Surrogate-model predictions

- hexagonal GaN(11-20) covered by hexagonal InN(10-10): surrogate r2SCAN+rVV10 work of separation 1.98 J/m²
- rhombohedral LiPb(10-11) covered by cubic Nb<sub>3</sub>Al<sub>2</sub>C(100): surrogate r2SCAN+rVV10 work of separation 2.25 J/m²
- film of Pt(001) on Mo<sub>2</sub>B(101): surrogate r2SCAN+rVV10 (remark: this method has passed no lab check, and failed one on pairs that react) work of separation 5.44 J/m²
- hexagonal CdS(10-10) covered by tetragonal HfH<sub>2</sub>(112): surrogate r2SCAN+rVV10 (remark: this method failed a lab check: work of separation) work of separation 1.22 J/m²
- cubic LiCl(100) covered by orthorhombic NiGe(001): surrogate r2SCAN+rVV10 (remark: this method failed a lab check: work of separation) work of separation 0.3 J/m²
- film of Ca(001) on LaOBr(001): surrogate r2SCAN+rVV10 (remark: this method failed a lab check: a work of adhesion's change between two substrates) work of separation 0.43 J/m²
- P21 HfZrO4(102) [ferroelectric hafnia (210)] on P63mc GaN(11-20): surrogate r2SCAN+rVV10 work of separation 1.64 J/m²
- PbFCl-type LaSF(001) covered by rhombohedral Ba<sub>2</sub>NF(10-14): surrogate r2SCAN+rVV10 work of separation 0.73 J/m²
- orthorhombic RuAs<sub>2</sub>(010) covered by perovskite NdScO<sub>3</sub>(001): surrogate r2SCAN+rVV10 work of separation 1.2 J/m²
- Fd-3m SrPd2(110) on Pm-3m PrCd(110): surrogate r2SCAN+rVV10 work of separation 2.5 J/m²
- cubic ScPdSb(110) covered by tetragonal Ti<sub>4</sub>O<sub>5</sub>(001): surrogate r2SCAN+rVV10 (remark: this method failed a lab check: work of separation) work of separation 1.79 J/m²
- rhombohedral Ca<sub>2</sub>PI(10-14) covered by antifluorite Ir<sub>2</sub>P(100): surrogate r2SCAN+rVV10 (remark: this method failed a lab check: work of separation) work of separation 2.16 J/m²
- hexagonal CuScO<sub>2</sub>(10-10) covered by trigonal MgBr<sub>2</sub>(0001): surrogate r2SCAN+rVV10 work of separation 0.25 J/m²
- rock-salt InTe(100) covered by cubic ErSb(100): surrogate r2SCAN+rVV10 work of separation 1.03 J/m²
- CrB-type NiB(010) covered by cubic ScSb(100): surrogate r2SCAN+rVV10 work of separation 1.91 J/m²
- hexagonal LaSeF(10-10) covered by CsCl-type ThTe(110): surrogate r2SCAN+rVV10 (remark: this method failed a lab check: work of separation) work of separation 1 J/m²
- stannite Cu<sub>2</sub>CdGeTe<sub>4</sub>(001) covered by hexagonal AuSn(10-11): surrogate r2SCAN+rVV10 (remark: this method failed a lab check: work of separation) work of separation 0.84 J/m²
- orthorhombic CaTi<sub>2</sub>O<sub>4</sub>(001) covered by rock-salt NdTe(100): surrogate r2SCAN+rVV10 work of separation 1.15 J/m²
- hexagonal Nb<sub>3</sub>Se<sub>4</sub>(11-20) covered by rutile RuO<sub>2</sub>(101): surrogate r2SCAN+rVV10 work of separation 1.23 J/m²
- monoclinic BiO<sub>2</sub>(111) covered by B2 VTc(110): surrogate r2SCAN+rVV10 (remark: this method failed a lab check: work of separation) work of separation 6.26 J/m²
- La(111) on Ta2C(01−11) (anti-CdI2 structure): surrogate r2SCAN+rVV10 (remark: this method has passed no lab check, and failed one on pairs that react) work of separation 2.64 J/m²
- Im-3m Nb(110) on I4mm Pb2ZrTiO6(100) [perovskite (110)]: surrogate r2SCAN+rVV10 (remark: this method failed a lab check: work of separation) work of separation 2.9 J/m²
- anti-ThCr2Si2-type Gd<sub>2</sub>BiO<sub>2</sub>(001) covered by fcc Al(111): surrogate r2SCAN+rVV10 work of separation 2.01 J/m²
- P-6m2 ZrTe(10-10) on Cmcm ZrSi2(010): surrogate r2SCAN+rVV10 work of separation 2.05 J/m²
- cubic ErAuSn(110) covered by fluorite CaF<sub>2</sub>(110): surrogate r2SCAN+rVV10 work of separation 0.99 J/m²
- rhombohedral B(11-20) covered by hexagonal MoC(10-10): surrogate r2SCAN+rVV10 (remark: this method failed a lab check: work of separation) work of separation 3.85 J/m²
- cubic Li<sub>2</sub>AgSb(100) covered by hexagonal TiSe(10-10): surrogate r2SCAN+rVV10 (remark: this method failed a lab check: work of separation) work of separation 0.86 J/m²
- tetragonal Rb<sub>2</sub>CaH<sub>4</sub>(001) covered by orthorhombic BaSiO<sub>3</sub>(001): surrogate r2SCAN+rVV10 work of separation 0.47 J/m²
- orthorhombic ZrSi(111) covered by cubic LuS(100): surrogate r2SCAN+rVV10 work of separation 1.49 J/m²
- L10 NbIr(100) covered by bcc K(111): surrogate r2SCAN+rVV10 work of separation 1.43 J/m²
- tetragonal Mo<sub>5</sub>Ge<sub>3</sub>(110) covered by tetragonal Cr<sub>5</sub>B<sub>3</sub>(112): surrogate r2SCAN+rVV10 work of separation 4.75 J/m²
- cubic PbSe(110) covered by orthorhombic InI(010): surrogate r2SCAN+rVV10 work of separation 0.44 J/m²